Machine-learning estimates, not calculations

film of Sb2Te (0001) on CuGaS2 (110); ML-predicted r²SCAN+rVV10 (remark: this method failed a lab check: work of separation); work of separation: 0.38 J m-2
V(110) on WB(110) (α-MoB structure); ML-predicted r²SCAN+rVV10 (remark: this method has passed no lab check, and failed one on pairs that react); work of separation: 5.35 J m-2
film of hexagonal Co (0001) on K2UO4 (001); ML-predicted r²SCAN+rVV10 (remark: this method failed a lab check: work of separation); work of separation: 0.44 J m-2
P21/m Zn3Mo2O9(001) on P-3m1 CaMg2As2(0001); ML-predicted r²SCAN+rVV10; work of separation: 1.13 J m-2